Estimated by a model fitted to DFT

CoSi2 [Fm-3m], Ru migration by the vacancy mechanism, fluorite-type, on Si's site, paired with a vacancy of Si by ML-r²SCAN -> migration barrier 1.99 eV
3C-gallium(III) phosphide, Fᵢ–Clᵢ by ML-predicted HSE (remark: shallow levels aren't counted) -> (-2/-1) charge transition level below the CBM 0.62 eV
alpha-aluminium oxide [R3̄c], Mnᵢ–Be_{Al} by ML-predicted HSE (remark: shallow levels aren't counted) -> (-1/0) charge transition level above the VBM 6.11 eV
wurtzite GaN [P63mc], Y on Ga's site next to a vacancy of Ga by surrogate HSE -> pairing energy (isolated defects minus complex) for Y_{Ga}[0] + Va_{Ga}[+1] → (Y_{Ga}–Va_{Ga})[+1] 0.46 eV